Ni2MgNb6 (P-3m1); ML-r²SCAN; elastic constant C44: 49.8 GPa
ScBi3Mo2O4 (Pm-3m); ML-r2SCAN+rVV10; elastic constant C44: 21.4 GPa
Ba6FeAu (P-31c); ML-r²SCAN; elastic constant C44: 7.1 GPa
C4H8BNaO4 (C2/c); ML-r2SCAN+rVV10; elastic constant C44: 6.9 GPa
SmTcP2Ru5 (P-4m2); ML-r²SCAN; elastic constant C44: 100.3 GPa
Ba2Sc14Ga7Si8 (Amm2); ML-r²SCAN; elastic constant C44: 44.2 GPa
Mg2RhP (Cmcm); ML-r²SCAN; elastic constant C44: 36.4 GPa
ZnBeSi2N4 (Pna21); ML-r²SCAN; elastic constant C44: 156.2 GPa
Mg3BeS4 (R3m); ML-r²SCAN; elastic constant C44: 22.8 GPa
Nb2Zn3Ag (R-3m); ML-r²SCAN; elastic constant C44: 80.2 GPa
LaIn2SiSn (Imm2); ML-r²SCAN; elastic constant C44: 21.7 GPa
FeSiP6 (C2/m); ML-r²SCAN; elastic constant C44: 110.0 GPa
Ni21Ag7Ge15Rh7W (R3m); ML-r²SCAN; elastic constant C44: 48.1 GPa
Ba3Hf2Cu13Ni6Rh6 (P3); ML-r²SCAN; elastic constant C44: 23.9 GPa
ZnReF6 (R-3); ML-r²SCAN; elastic constant C44: 43.0 GPa
Ac2NdMg6Si6 (Pm); ML-r²SCAN; elastic constant C44: 45.3 GPa
MnCoFe12 (Amm2); ML-r²SCAN; elastic constant C44: 83.3 GPa
Zn3CoHgPd3S8 (P1); ML-r²SCAN; elastic constant C44: 26.1 GPa
Y3RhIr2InSn2 (Amm2); ML-r²SCAN; elastic constant C44: 44.5 GPa
Ti3Ga2Cu6GePt3 (Cmcm); ML-r²SCAN; elastic constant C44: 71.2 GPa
Mn2CrSbO6 (R3); ML-r2SCAN+U; elastic constant C44: 83.1 GPa
Zr4GeSiC2 (P-3m1); ML-r²SCAN; elastic constant C44: 116.6 GPa
Ti3Ga2Al3 (Pmmm); ML-r²SCAN; elastic constant C44: 103.9 GPa
Ag3CoF7 (R-3m); ML-r2SCAN+U; elastic constant C44: 12.6 GPa